Machine-learning estimates, not calculations

Calculations on a film of ZrRu(100) (Pm-3m) on Hf2Te(001) (C2/m) with ML-estimated r²SCAN+rVV10 yield a separation work of 2.58 J/m^2.